{"compound": "CaSrO3", "space_group": "C2/m", "system": "(11-1) surface plane", "method": "ML-r²SCAN", "adsorption energy of CO by r2SCAN [eV]": -0.98}
{"compound": "non-crystalline SiSrScOxNy (Si:Sr:Sc = 58:30:12, O:N = 65:35)", "method": "ML-r²SCAN", "remark": "a learned potential made the glass", "predicted gap with tail states [eV]": 3.22}
{"compound": "Ta2ZnSn", "space_group": "Fm-3m", "method": "ML-r2SCAN+rVV10", "predicted band gap [eV]": 0.00}
{"compound": "MgBe2ZnHg3Se7", "space_group": "P-1", "method": "ML-HSE06+D3", "predicted band gap [eV]": 1.76}
{"compound": "ScTl3", "space_group": "I4/mmm", "method": "ML-r2SCAN+rVV10", "shear modulus [GPa]": 18.1}
{"compound": "monolayer α-In2Se3 (tetrahedral In down) on NiSi2(111)", "method": "ML-r2SCAN+rVV10", "unrelaxed work of separation [J/m²]": 0.29}
{"compound": "Y2InSn", "space_group": "P21/m", "system": "(001) surface", "method": "ML-r²SCAN", "work function [eV]": 2.76}
{"compound": "SrLa2MgN2O2", "space_group": "P1", "method": "ML-r²SCAN", "shear modulus [GPa]": 49}
{"compound": "Rb3CdCl5", "space_group": "I4/mcm", "system": "(110) surface, from the bulk band edges", "method": "ML-HSE06", "ionization energy [eV]": 6.99}
{"compound": "Pb2TaF9", "space_group": "P213", "system": "(100) surface plane", "method": "ML-r2SCAN+rVV10", "surface energy [J/m2]": 0.35}
{"compound": "ZrMo2Mn9", "space_group": "R-3m", "method": "ML-r²SCAN", "plasma frequency [eV]": 1.37}
{"compound": "MgRhAs", "space_group": "P-62m", "method": "ML-r²SCAN", "bulk modulus [GPa]": 129}
{"compound": "C8H11F2N3O4", "space_group": "P-1", "method": "ML-r2SCAN+rVV10", "hole mass [m_e]": 12.2}
{"compound": "MgS0.3125Te0.6875/Zn0.3125Mg0.6875Te on InP(001)", "method": "ML-HSE06+SOC", "remark": "this method failed a lab check", "electron barrier from the first layer into the second [eV]": 0.10}
{"compound": "C14H18O6", "space_group": "P-1", "system": "N on O's site", "method": "ML-r2SCAN with HSE06 band edges", "remark": "further charges may be stable", "transition level above valence band (0/-1) [eV]": 2.57}
{"compound": "BiSb4Te2", "space_group": "R-3m", "method": "ML-r2SCAN+D4", "shear modulus [GPa]": 16.6}